According to ML-r²SCAN shifted to the HSE06 gap, monoclinic Sr6N3H2Br [P21] has a long-wavelength refractive index of 2.2.
At the ML-r2SCAN meta-GGA level, tetragonal MoC2 [I4/mmm] shows a volume-normalised absorption cross-section of a small spherical particle in water over 400–700 nm of 11 μm²/μm³.
At the ML-r2SCAN meta-GGA level, tetragonal Pb3Pt2Fe6Tl3K3 [P4/nmm] shows an interband part of Im ε(ω) at a photon energy of 0.75 eV of 29.
At the ML-r²SCAN+rVV10 level, orthorhombic AlYTe3 [Ama2] shows a predicted direct gap Eg,dir with spin-orbit coupling included of 1.2 eV.
According to ML-r2SCAN meta-GGA, the (10-10) face of hexagonal YSiO3F [P-62c] has a predicted surface electronic gap of 4.7 eV.
According to ML-r2SCAN meta-GGA, Sc4RhP2Zn [R-3m] has a reflectance (λ = 650 nm) of 42 %.
According to ML-r²SCAN+rVV10, LiF [P21/c] has an average volume per atom of 8.6 Å³/atom.
According to ML-r2SCAN meta-GGA, tetragonal YWCo2 [P4/mmm] (remark: probably metallic, and in good metals electrons carry most of the heat) has a theoretical minimum κL of 0.8 W m⁻¹ K⁻¹.